Calculated results with some random noise added

1. monoclinic HfO2, Sn at a site normally held by Hf next to one Sn atom in place of a host Hf atom: approximate HSE06 binding energy (positive if they attract) (Fermi level at the host's own trapped hole's level) 0.01 eV